Formula & Symmetry & Case & Method & Result \\
\hline
Ti2Al3C4 & P63/mmc & (0001) surface & ML-r2SCAN & adsorption energy of OH calculated with the r²SCAN functional -2.1 eV \\
Ca$_{3}$La$_{2}$Ni$_{2}$ & C2/m & - & ML-r2SCAN & E$_{f}$ -0.1 eV atom⁻¹ \\